amorphous Ba77Sc23 oxide by ML-r2SCAN with HSE06's shift (remark: a learned potential made the glass; this method failed a lab check) → estimated Tauc gap 3.94 eV